Task: estimate the ML-r²SCAN result for LiAsPRu2 (P-4).
Answer: incompressibility 146 GPa

Q: What does ML-r²SCAN give for tetragonal InRa2As2F (P42/mcm)?
A: The incompressibility is 39.8 GPa.

Task: estimate the ML-r2SCAN+rVV10 result for WMoTe2S2 (Pmn21).
Answer: incompressibility 48.0 GPa

Task: estimate the ML-r²SCAN result for trigonal Pt3Ni2Te8 (P-3m1).
Answer: incompressibility 47.8 GPa

Task: estimate the ML-GGA-PBEsol result for tetragonal Hf17Te18 (P4mm).
Answer: incompressibility 50.0 GPa

Task: estimate the ML-r²SCAN result for monoclinic RhLaCa2O6 (P21/c).
Answer: incompressibility 128 GPa

Task: estimate the ML-r2SCAN+rVV10 result for monoclinic Rh2MoV4Al18Hf2 (Cc).
Answer: incompressibility 140 GPa

Task: estimate the ML-r2SCAN+rVV10 result for tetragonal Ca2Ga2SiO8H2 (I-42m).
Answer: incompressibility 94 GPa

Q: What does ML-r²SCAN give for tetragonal In3Hf2Sc7Ba2C3O2 (P4mm)?
A: The incompressibility is 68 GPa.

Q: What does ML-r²SCAN give for orthorhombic ZrCr2GeSe6 (Fdd2)?
A: The incompressibility is 55 GPa.

Q: What does ML-r²SCAN give for trigonal Os2K3CsO6 (P-3)?
A: The incompressibility is 30.9 GPa.

Task: estimate the ML-r²SCAN result for orthorhombic SnCa3Li (Cmcm).
Answer: incompressibility 27.3 GPa

Q: What does ML-r²SCAN give for tetragonal Bi8Cu3Pr4 (P-42m)?
A: The incompressibility is 61 GPa.

Task: estimate the ML-r²SCAN result for hexagonal YSc4Te3 (P63/mmc).
Answer: incompressibility 68 GPa

Q: What does ML-r2SCAN+rVV10 give for GeWSe3 (P-1)?
A: The incompressibility is 37.9 GPa.

Task: estimate the ML-r²SCAN result for hexagonal Pd3SeO8 (P63mc).
Answer: incompressibility 110 GPa

Q: What does ML-r2SCAN+rVV10 give for rhombohedral HoRbS2 (R-3m)?
A: The incompressibility is 49.5 GPa.

Q: What does ML-r2SCAN+U give for triclinic MnMg2CaSrF12 (P-1)?
A: The incompressibility is 58 GPa.

Task: estimate the ML-r²SCAN result for tetragonal Nb3Sb4OsRu4 (P4/mmm).
Answer: incompressibility 167 GPa

Task: estimate the ML-r2SCAN+rVV10 result for orthorhombic NbInO2F2 (Pca21).
Answer: incompressibility 37.1 GPa

Task: estimate the ML-GGA-PBEsol result for rhombohedral NdBO3 (R-3c).
Answer: incompressibility 131 GPa

Q: What does ML-r²SCAN give for CoPd3 (P4/mmm)?
A: The incompressibility is 184 GPa.

Task: estimate the ML-r2SCAN+rVV10 result for SrAu2Te2 (I41/amd).
Answer: incompressibility 33.1 GPa

Task: estimate the ML-r²SCAN result for trigonal Tc9H7 (P-31m).
Answer: incompressibility 287 GPa

Task: estimate the ML-r²SCAN result for MnNb2Al24CrPt (I212121).
Answer: incompressibility 109 GPa

Task: estimate the ML-r²SCAN result for tetragonal Sn3Ni2Be (P4/mmm).
Answer: incompressibility 100 GPa

Task: estimate the ML-r2SCAN+rVV10 result for triclinic Ge12H22N6S10 (P-1).
Answer: incompressibility 15.7 GPa

Q: What does ML-r2SCAN+rVV10 give for tetragonal C28H30N4O14S2 (P-4m2)?
A: The incompressibility is 18.8 GPa.

Q: What does ML-r²SCAN give for monoclinic GaAu2Si2 (P21/m)?
A: The incompressibility is 98 GPa.

Task: estimate the ML-r²SCAN result for tetragonal Co2SmP2 (P4/nmm).
Answer: incompressibility 165 GPa

Q: What does ML-r2SCAN+rVV10 give for SrAg2SiS4 (I-42m)?
A: The incompressibility is 60 GPa.

Task: estimate the ML-r²SCAN result for orthorhombic Al3V5 (Fmmm).
Answer: incompressibility 126 GPa